Estimates for ideal, clean interfaces

When trigonal TiSe2(0001) on a cubic ZrRh3(111) substrate is calculated with ML-predicted r²SCAN+rVV10, the interface separation energy is 1.94 J/m^2. We ran ML-predicted r²SCAN+rVV10 on cubic LaZn(100) on a cubic SrTe(100) substrate (remark: this method failed a lab check: work of separation) and found that its interface separation energy is 0.73 J/m^2. When cubic PbS(100) on a hexagonal YCuO2(11-22) substrate is calculated with ML-predicted r²SCAN+rVV10, the interface separation energy is 0.84 J/m^2. We ran ML-predicted r²SCAN+rVV10 on orthorhombic GeSe(100) on a rhombohedral MgCN2(11-20) substrate and found that its interface separation energy is 0.38 J/m^2. When P42/mnm CoGa3(111) on R-3c Ti2O3(0001) is calculated with ML-predicted r²SCAN+rVV10, the interface separation energy is 2.19 J/m^2. When monoclinic Ga2O3(100) on a hexagonal BaNiO3(10-10) substrate is calculated with ML-predicted r²SCAN+rVV10, the interface separation energy is 0.89 J/m^2. We ran ML-predicted r²SCAN+rVV10 on hexagonal Tc(0001) on a cubic PbTe(100) substrate (remark: this method failed a lab check: work of separation) and found that its interface separation energy is 1.98 J/m^2. When cubic C(110) on a hexagonal CaAgAs(0001) substrate is calculated with ML-predicted r²SCAN+rVV10, the interface separation energy is 1.56 J/m^2. When face-centered cubic Au(100) on a hexagonal Hf3Al3C5(0001) substrate is calculated with ML-predicted r²SCAN+rVV10, the interface separation energy is 3.36 J/m^2. We ran ML-predicted r²SCAN+rVV10 on Pm-3m ScF3(110) on Pm-3m RbMnF3(100) and found that its interface separation energy is 0.88 J/m^2. When P63/mmc Pm(0001) on P-3m1 PtTe2(0001) is calculated with ML-predicted r²SCAN+rVV10, the interface separation energy is 2.05 J/m^2. When Os(0001)/CoSi(001) is calculated with ML-predicted r²SCAN+rVV10 (remark: this method has passed no lab check, and failed one on pairs that react), the work of interfacial separation per unit area is 4.27 J/m^2. When F-43m SiGe(110) on R-3c Ga2O3(01-12) is calculated with ML-predicted r²SCAN+rVV10, the interface separation energy is 1.72 J/m^2. When cubic TiIr3(100) on a hexagonal Dy(10-10) substrate is calculated with ML-predicted r²SCAN+rVV10, the interface separation energy is 4.57 J/m^2. When face-centered cubic Pb(111) on a tetragonal CoSn2(100) substrate is calculated with ML-predicted r²SCAN+rVV10, the interface separation energy is 1.2 J/m^2. When Fm-3m Na2Se(110) on C2/m Lu2Si2O7(010) is calculated with ML-predicted r²SCAN+rVV10, the interface separation energy is 1.19 J/m^2. We ran ML-predicted r²SCAN+rVV10 on Cu3Au-type VIr3(100) on a cubic HfW2(100) substrate and found that its interface separation energy is 6.18 J/m^2. We ran ML-predicted r²SCAN+rVV10 on Cmce Ga(100) on Fdd2 Sr3As4(010) (remark: this method failed a lab check: work of separation) and found that its interface separation energy is 0.94 J/m^2. When cubic PtAl(111) on an antifluorite K2Te(111) substrate is calculated with ML-predicted r²SCAN+rVV10 (remark: this method failed a lab check: work of separation), the interface separation energy is 0.74 J/m^2. We ran ML-predicted r²SCAN+rVV10 on orthorhombic Nb2B3(010) on an orthorhombic WP2(010) substrate and found that its interface separation energy is 3.46 J/m^2. We ran ML-predicted r²SCAN+rVV10 on Pm-3m MgAu(100) on I4/mcm Ta2B(001) and found that its interface separation energy is 3.13 J/m^2. We ran ML-predicted r²SCAN+rVV10 on body-centered cubic W(100) on a cubic CaSe(100) substrate (remark: this method failed a lab check: work of separation) and found that its interface separation energy is 1.29 J/m^2. When cubic Si(100) on a cubic Cu3TaSe4(100) substrate is calculated with ML-predicted r²SCAN+rVV10, the interface separation energy is 0.73 J/m^2. We ran ML-predicted r²SCAN+rVV10 on hexagonal Zr3Al3C5(0001) on a tetragonal CoGa3(111) substrate and found that its interface separation energy is 2.34 J/m^2. We ran ML-predicted r²SCAN+rVV10 on TiAl(101)/Mo2C(111) (remark: this method has passed no lab check, and failed one on pairs that react) and found that its work of interfacial separation per unit area is 3.78 J/m^2. We ran ML-predicted r²SCAN+rVV10 on cubic LiZn(100) on a cubic PbSe(110) substrate (remark: this method failed a lab check: work of separation) and found that its interface separation energy is 0.94 J/m^2. We ran ML-predicted r²SCAN+rVV10 on cubic LuPd(100) on a body-centered cubic V(100) substrate and found that its interface separation energy is 3.49 J/m^2. When orthorhombic ScGe(010) on a TiO2(101) (I4_1/amd) substrate is calculated with ML-predicted r²SCAN+rVV10 (remark: this method failed a lab check: work of separation), the interface separation energy is 1.35 J/m^2. When orthorhombic Ir2Si(100) on a cubic AuZn(111) substrate is calculated with ML-predicted r²SCAN+rVV10, the interface separation energy is 3.49 J/m^2. We ran ML-predicted r²SCAN+rVV10 on Fm-3m TiN(100) on Fm-3m HfO2(111) (remark: this method failed a lab check: work of separation) and found that its interface separation energy is 1.54 J/m^2. When P6/mmm BaAg5(0001) on P63/mmc TiSe(10-10) is calculated with ML-predicted r²SCAN+rVV10, the interface separation energy is 1.02 J/m^2. When R-3m KHoS2(10-14) on I-42d AgInS2(110) is calculated with ML-predicted r²SCAN+rVV10, the interface separation energy is 0.69 J/m^2.